Learned estimates of DFT results for real and hypothetical materials (not simulated directly):

According to ML-DFT (r2SCAN), RhSc6Cu (space group Fm-3) has an elastic constant (C44) of 29 GPa.
According to ML-DFT (r2SCAN), the Ca-Cu-Cd compound CaCuCd2 (space group Cmcm) has an interband ε2 (0.5 eV) of 77.
At the ML-DFT (r2SCAN) level, a neutral vacancy on the O sublattice in CuAl2Ge2O7F2 (space group Pnma) (O-rich) shows a change of net moment of 0.0 μB.
According to ML-DFT (r2SCAN), Sc5Ga2P (scandium gallium phosphide) (space group Amm2) has a Debye temperature of 447 K.